Machine-learning estimates, not calculations

[ML-predicted r²SCAN+rVV10] film of C15 MgCu2(100) on tetragonal Fe2B(001): work of separation per unit area = 3.2 J/m2
[ML-predicted r²SCAN+rVV10] film of tetragonal Bi2O2Se(101) on β-ZrMo2O8(20-1): work of separation per unit area = 0.6 J/m2
[ML-predicted r²SCAN+rVV10] P63/mmc AuSn(0001) on F-43m AlP(111)B (remark: this method failed a lab check: work of separation): work of separation per unit area = 1.7 J/m2
[ML-predicted r²SCAN+rVV10] film of antiperovskite Ti3InN(100) on cubic RuAl(110): work of separation per unit area = 4.2 J/m2
[ML-predicted r²SCAN+rVV10] film of CsCl-type HoHg(111) on rhombohedral Sb(0001): work of separation per unit area = 1.9 J/m2
[ML-predicted r²SCAN+rVV10] P-3m1 Ta2C(0001) on Fd-3m YPt2(110): work of separation per unit area = 4.4 J/m2
[ML-predicted r²SCAN+rVV10] I-4 Zr3Te(101) on P63/mmc Ta4AlC3(0001): work of separation per unit area = 3.3 J/m2
[ML-predicted r²SCAN+rVV10] film of α2-Ti3Al(0001) on antifluorite K2Te(111) (remark: this method failed a lab check: work of separation): work of separation per unit area = 1 J/m2
[ML-predicted r²SCAN+rVV10] film of tetragonal Ta2B(101) on rhombohedral Sb(0001): work of separation per unit area = 2.6 J/m2
[ML-predicted r²SCAN+rVV10] film of rhombohedral CrI3(0001) on trigonal CaZn2As2(0001): work of separation per unit area = 0.4 J/m2
[ML-predicted r²SCAN+rVV10] film of orthorhombic SrSnO3(010) on cubic KZnF3(100): work of separation per unit area = 2.1 J/m2
[ML-predicted r²SCAN+rVV10] film of cubic Rb3AuO(100) on tetragonal AgAuF4(100): work of separation per unit area = 1.3 J/m2
[ML-predicted r²SCAN+rVV10] P21/m TaSe3(10-1) on R-3m Ba3Nb2O8(0001) (remark: this method failed a lab check: work of separation): work of separation per unit area = 0.3 J/m2
[ML-predicted r²SCAN+rVV10] Fm-3m Al(100) on P63/mmc Be(10-11): work of separation per unit area = 2.4 J/m2
[ML-predicted r²SCAN+rVV10] film of B2 TbMg(110) on bcc Mo(110): work of separation per unit area = 3 J/m2
[ML-predicted r²SCAN+rVV10] film of tetragonal MnAl(201) on orthorhombic In4Se3(100) (remark: this method failed a lab check: work of separation): work of separation per unit area = 1.8 J/m2